This document contains no calculations or measurements, only machine-learned estimates of what each named method would give. Some random noise has been added.

Estimated DFT-r2SCAN | Pd (001) on C-terminated WC (0001) (tungsten carbide type) with an amount of carbon equivalent to 0.83 ML trapped beneath the film (remark: not checked against measurements) | interfacial work of separation | 3.4 J/m2
Property: interfacial work of separation; system: the Sb (0001)/Al2O3 (100) (β-gallia structure) interface after the addition of 2.0 atoms/nm² of chlorine (remark: this method failed a lab check: a work of adhesion's change between two substrates); estimated r²SCAN+rVV10 value: 0.3 J/m2.
In the case of the selenium-nitrogen pair (Se<sub>O</sub>–N<sub>O</sub>) in antiferrodistortive strontium titanate, the binding energy (positive if they attract) (between neutral defects) from estimated DFT-HSE06 is about -0.2 eV.
Note on the Ag (001)/SiO2 (0001) (quartz structure) interface with 9.7 atoms/nm² of chlorine (remark: not checked against measurements): relaxed separation work (lower of the values for leaving the impurity on the film or on the substrate) with estimated DFT-r2SCAN is about 0.02 J/m2.
In estimated DFT-HSE06, the binding energy of the complex for neutral pair from neutral constituents (positive means attraction) associated with niobium at a substitutional site next to chlorine at a substitutional site (Nb_Si–Cl_Si) in silicon-I is 1.7 eV.
The value we adopt for the estimated r²SCAN+rVV10 relaxed work of separation (impurity left on the energetically preferred surface) of In (101) bonded to Al2O3 (100) (β-gallia structure) with chlorine at 7.7 atoms per nm² in between (remark: this method failed a lab check: a work of adhesion's change between two substrates) is 0.2 J/m2.
[estimated DFT-HSE06] The binding energy (positive if they attract) (between neutral defects) for a defect pair of an In vacancy and a Cd dopant on an In site (V$_\text{In}$–Cd$_\text{In}$) in InGaZnO$_{4}$ (P2/m, no. 10, ordered arrangement of the alloy atoms) is about -0.32 eV.
Here the binding energy (positive if they attract) (between neutral defects) for the complex formed by interstitial fluorine and interstitial cobalt in rutile TiO<sub>2</sub> (P4<sub>2</sub>/mnm) is given by estimated DFT-HSE06 as about 3.41 eV.
For the trapping energy (energy released when the neutral cluster binds one more neutral interstitial) for an interstitial aluminum atom added to a dopant-vacancy complex of composition N2V in diamond cubic Si (Fd-3m), the estimated DFT-HSE06 value is 4.10 eV.
The estimated DFT-r2SCAN segregation energy (best interface site versus semiconductor bulk, negative values favour pile-up) for zinc on a host lattice site at the Ge (100) face beneath a layer of Cd (remark: an idealized interface) is -0.57 eV.
The estimated DFT-r2SCAN segregation energy per dopant atom for Pt2Sn3 on Si (110) with the Sn_Si substitutional defect at the interface (remark: an idealized interface) is about -0.2 eV.
Question: For the S_i defect at the buried interface of Y3Si5-covered SiGe (100) (remark: an idealized interface), what is the interface segregation energy in estimated DFT-r2SCAN? Answer: about -3.1 eV.
Estimated complex binding energy (neutral defects, positive if bound) for the (V_S–Au_W) defect complex in tungstenite (tungsten(IV) sulfide) (P6₃/mmc) (estimated DFT-HSE06): about 1.5 eV.
With the estimated r²SCAN+rVV10 functional, the relaxed separation work (lower of the values for leaving the impurity on the film or on the substrate) for the Ni (001)-on-HfO2 (001) (baddeleyite structure) interface carrying 11.4 oxygen atoms per square nanometre (remark: this method failed a lab check: a work of adhesion's change between two substrates) works out to about 0.5 J/m2.
For reference, the estimated r²SCAN+rVV10 relaxed work of separation (impurity left on the energetically preferred surface) for Tl (0001) on Ti-terminated Ti2AlC (0001) (211 MAX type) with an amount of nitrogen equivalent to 3/4 ML where the two meet (remark: this method has passed no lab check, and failed one on pairs that react) is about 1.2 J/m2.
Within the estimated DFT-HSE06 approximation, the incremental binding energy (separate cluster and interstitial minus the combined complex, all neutral) for Si containing a single molybdenum interstitial attached to a vacant site bordered by three N in substitutional positions takes the value 1.5 eV.
Next is Pd2Si on Ge (111) with substitutional tellurium on the Ge site at the interface (remark: an idealized interface), where estimated DFT-r2SCAN puts the interfacial segregation energy (energy at the preferred interface site, taking the semiconductor interior as zero) at -2.23 eV.
